Surrogate-model predictions

formula  functional  remark  work of separation [J/m²]
orthorhombic ScGe₂(010)/rhombohedral BaGeF₆(011̄2) stack  estimated r2SCAN+rVV10  this method failed a lab check: work of separation  0.98
hexagonal Zr₃Al₃C₅(0001)/cubic BaF₂(111) stack  estimated r2SCAN+rVV10  this method failed a lab check: work of separation  1.07